Machine-learning estimates for possibly hypothetical materials (not first-principles results).

1. AlGaHgSe<sub>4</sub> (I-4): ML-r²SCAN heat of formation -0.71 eV/atom
2. Ir<sub>2</sub>FeO<sub>5</sub> (Cmcm), V<sub>O</sub><sup>0</sup>, O-rich: ML-r2SCAN+U defect formation energy 2.96 eV
3. ordered Ga<sub>0.5</sub>Al<sub>1.5</sub>O<sub>3</sub> (R-3), Si<sub>i</sub>: an ML model of the study of a defect (r2SCAN, against HSE06's band edges) (remark: further charges may be stable) E<sub>form</sub> (mid-gap Fermi level, growth conditions favoring the defect) 5.68 eV
4. YUK<sub>2</sub>Te<sub>4</sub> (Pn-3): ML-r2SCAN+rVV10 heat of formation -1.44 eV/atom
5. ordered ZnSiSb<sub>1.5</sub>P<sub>0.5</sub> (C2), V<sub>Zn</sub>: ML-r2SCAN with HSE06 band edges (remark: further charges may be stable) (-1/0) level relative to the valence band maximum 0.04 eV
6. Ag15LiAl16Se8Te24 (P1), (011) surface: ML-r²SCAN E<sub>surf</sub> 0.33 J m⁻²
7. interface of In<sub>0.125</sub>Al<sub>0.5625</sub>Ga<sub>0.3125</sub>N with In<sub>0.25</sub>Al<sub>0.375</sub>Ga<sub>0.375</sub>N, coherently strained to (0001)-oriented GaN: ML-HSE06+SOC (remark: this method failed a lab check) conduction band discontinuity ΔE<sub>c</sub> (positive if higher in In<sub>0.25</sub>Al<sub>0.375</sub>Ga<sub>0.375</sub>N) -0.51 eV
8. Nb<sub>4</sub>SnS<sub>8</sub> (C2/m): ML-HSE predicted bandgap energy 0.00 eV
9. Zn<sub>2</sub>Ag<sub>7</sub>Ca<sub>3</sub> (R-3m): ML-r²SCAN intraband plasma frequency 4.99 eV
10. LuO(OH) (P21/m): ML-r²SCAN clamped-ion dielectric permittivity ε(∞) 3.56
11. KBa<sub>12</sub>Zn<sub>2</sub>Si<sub>2</sub>Au<sub>9</sub> (R3): ML-r²SCAN predicted bandgap energy 0.00 eV
12. amorphous Ta52Pb26W22 oxide: ML-r2SCAN+rVV10 (remark: a learned potential made the glass) mass density (ρ) 7.34 g/cc